Properties predicted by machine learning for possibly hypothetical materials (not simulated directly)

With ML-r²SCAN with HSE06 band edges, we obtain for VH2/Si (110) (remark: this method failed a lab check) an electron Schottky barrier of 0.36 eV.

With ML-r²SCAN with HSE06 band edges, we obtain for LaRu2 on Ge(110) (remark: this method failed a lab check) an electron Schottky barrier of 0.63 eV.

With ML-r²SCAN with HSE06 band edges, we obtain for CrGe on diamond(111) (remark: this method failed a lab check) an electron Schottky barrier of 4.05 eV.

Calculations on HfZn2/AlP (001) with ML-r²SCAN with HSE06 band edges (remark: this method failed a lab check) yield an electron Schottky barrier of 0.53 eV.

With ML-r²SCAN with HSE06 band edges, we obtain for HfRh3/α-Ga2O3 (11-20) (remark: this method failed a lab check) an electron Schottky barrier of 0.61 eV.

Calculations on AuSb2/diamond (111) with ML-r²SCAN with HSE06 band edges (remark: this method failed a lab check) yield an electron Schottky barrier of 4.05 eV.

Calculations on TiIr/6H-SiC (000-1) with ML-r²SCAN with HSE06 band edges (remark: this method failed a lab check) yield an electron Schottky barrier of 0.96 eV.

With ML-r²SCAN with HSE06 band edges, we obtain for ErAs/N-terminated diamond (110) (remark: this method failed a lab check; 4f levels left out) an electron Schottky barrier of 2.74 eV.

With ML-r²SCAN with HSE06 band edges, we obtain for Ca5Au3/Ge (111) (remark: this method failed a lab check) an electron Schottky barrier of 0.47 eV.

Calculations on HfPt3 on In2AsP(001) with ML-r²SCAN with HSE06 band edges (remark: this method failed a lab check) yield an electron Schottky barrier of 0.04 eV.

Calculations on Mg2Y/ZnO (10-10) with ML-r²SCAN with HSE06 band edges (remark: this method failed a lab check) yield an electron Schottky barrier of -0.21 eV.

With ML-r²SCAN with HSE06 band edges, we obtain for Ni5Ga3/GaAs (110) (remark: this method failed a lab check) an electron Schottky barrier of 0.59 eV.

Calculations on La2Ni3/diamond (110) with ML-r²SCAN with HSE06 band edges (remark: this method failed a lab check) yield an electron Schottky barrier of 4.11 eV.

With ML-r²SCAN with HSE06 band edges, we obtain for VSi2 on F-terminated diamond(110) (remark: this method failed a lab check) an electron Schottky barrier of 1.12 eV.

With ML-r²SCAN with HSE06 band edges, we obtain for YSn3/ZnO (0001) (remark: this method failed a lab check) an electron Schottky barrier of -0.29 eV.

With ML-r²SCAN with HSE06 band edges, we obtain for Y2C/SiGe (110) (remark: this method failed a lab check) an electron Schottky barrier of 0.61 eV.

Calculations on PdGe/α-Ga2O3 (0001) with ML-r²SCAN with HSE06 band edges (remark: this method failed a lab check) yield an electron Schottky barrier of 1.47 eV.

Calculations on Zr3Ga2/3C-SiC (001) with ML-r²SCAN with HSE06 band edges (remark: this method failed a lab check) yield an electron Schottky barrier of 0.40 eV.

With ML-r²SCAN with HSE06 band edges, we obtain for HfH2 on CdS(0001) (remark: this method failed a lab check) an electron Schottky barrier of -0.18 eV.

Calculations on WP2/SiGe (110) with ML-r²SCAN with HSE06 band edges (remark: this method failed a lab check) yield an electron Schottky barrier of 0.61 eV.

Calculations on Pt5Ga3/Ge (110) with ML-r²SCAN with HSE06 band edges (remark: this method failed a lab check) yield an electron Schottky barrier of 0.63 eV.

With ML-r²SCAN with HSE06 band edges, we obtain for Sn/AlGaN2 (0001) (remark: this method failed a lab check) an electron Schottky barrier of 1.62 eV.

With ML-r²SCAN with HSE06 band edges, we obtain for Pt2Ge/AlGaAs2 (001) (remark: this method failed a lab check) an electron Schottky barrier of 0.98 eV.

Calculations on HfSi2 on SiGe(001) with ML-r²SCAN with HSE06 band edges (remark: this method failed a lab check) yield an electron Schottky barrier of 0.59 eV.

With ML-r²SCAN with HSE06 band edges, we obtain for AuPb2/diamond (001) (remark: this method failed a lab check) an electron Schottky barrier of 4.34 eV.

With ML-r²SCAN with HSE06 band edges, we obtain for CoSn2/Si (001), with interfacial N (remark: this method failed a lab check) an electron Schottky barrier of 0.62 eV.

Calculations on MgCu2 on 3C-SiC(110) with ML-r²SCAN with HSE06 band edges (remark: this method failed a lab check) yield an electron Schottky barrier of 0.75 eV.

Calculations on NbGe2/AlN (10-10) with ML-r²SCAN with HSE06 band edges (remark: this method failed a lab check) yield an electron Schottky barrier of 2.38 eV.

Calculations on LaC2/GaN (000-1) with ML-r²SCAN with HSE06 band edges (remark: this method failed a lab check) yield an electron Schottky barrier of 0.79 eV.

Calculations on PtAl2 on AlGaAs2(110) with ML-r²SCAN with HSE06 band edges (remark: this method failed a lab check) yield an electron Schottky barrier of 0.95 eV.

With ML-r²SCAN with HSE06 band edges, we obtain for HfIr3/c-BN (001) (remark: this method failed a lab check) an electron Schottky barrier of 3.63 eV.

With ML-r²SCAN with HSE06 band edges, we obtain for RhGe/β-Ga2O3 (-201) (remark: this method failed a lab check) an electron Schottky barrier of 0.59 eV.